ML estimates for known or invented materials.

With ML-r2SCAN+D3, we obtain for a-Se0.82Sb0.18 (remark: a learned potential made the glass) a predicted band gap excluding tail states of 1.12 eV.

With ML-DFT-HSE06, we obtain for amorphous Si37Sr34Y29 oxynitride with 5% N (remark: a learned potential made the glass) a predicted Eg including tail states of 4.67 eV.

Calculations on a-Al0.4Sc0.32Si0.22Sr0.06O1.58 with ML-DFT-r2SCAN (remark: a learned potential made the glass) yield a predicted Eg including tail states of 4.29 eV.

With ML-DFT-r2SCAN, we obtain for a-Si0.64Ta0.24Sc0.12O2.06 (remark: a learned potential made the glass) a predicted Eg including tail states of 4.02 eV.

Calculations on a-Si0.29Ta0.29Y0.26La0.16O1.94 with ML-DFT-HSE06 (remark: a learned potential made the glass) yield a predicted Eg including tail states of 5.24 eV.

With ML-DFT-r2SCAN, we obtain for amorphous Sb71Ta18Al11 oxynitride with 35% N (remark: a learned potential made the glass) a predicted Eg including tail states of 2.13 eV.

With ML-DFT-r2SCAN, we obtain for a-Ti0.44Ga0.36Mg0.2O1.62 (remark: a learned potential made the glass) a predicted Eg including tail states of 3.13 eV.

Calculations on amorphous As49La24Al23Sr4 oxide with ML-DFT-r2SCAN (remark: a learned potential made the glass) yield a predicted Eg including tail states of 3.82 eV.

With ML-DFT-r2SCAN, we obtain for a-Si0.96Ta0.04Ox (remark: a learned potential made the glass) a predicted Eg including tail states of 4.99 eV.

With ML-DFT-r2SCAN, we obtain for a-Si0.71Al0.29O1.86 (remark: a learned potential made the glass) a predicted Eg including tail states of 4.84 eV.

Calculations on amorphous silicon tantalum oxynitride (Si0.83Ta0.17O1.043N0.695) with ML-DFT-r2SCAN (remark: a learned potential made the glass) yield a predicted Eg including tail states of 2.33 eV.

Calculations on amorphous Si12Sb4Se57S27 with ML-r2SCAN+D3 (remark: a learned potential made the glass) yield a predicted band gap excluding tail states of 1.81 eV.